Estimated by a model fitted to DFT

* monoclinic HfO2 in P2_1/c, Hf-site Cd next to Hf-site Sr: surrogate HSE06 (remark: shallow levels aren't counted) transition level above valence band (-2/-4) 2.13 eV